Estimates, from a fitted model

Columns: ML-estimated κ_L [W/mK]; ML-estimated compression modulus [GPa]; ML-estimated Debye temperature θ_D [kelvin]; ML-estimated room-temperature thermal conductivity [W/(m K)]
Pb0.4Sn0.6S, 0.69 39.7 206 0.54
Na2Ti3Sb4O12, 1.5 56 344 1.40
Cu0.0099Ag0.0001Bi2Te2S, 0.9 38.7 167 0.82
ErAgTe$_2$, 0.80 46.3 178 0.92
K7In3P6, 1.2 24.0 221 1.48
Sr$_{0.752}$Ba$_{0.188}$Ni$_4$Sb$_{12.08}$, 1.9 80 263 8.3
CuIn$_{0.61}$Al$_{0.39}$Te$_2$ (I$\bar{4}$2d, tetragonal), 4.0 46.9 206 2.72
PbS0.88Se0.12, 1.2 52 185 1.27